Formula	Space group	Method	Plasma frequency [eV]
Ba6Pd2O	C2/c	ML-DFT-r2SCAN	1.4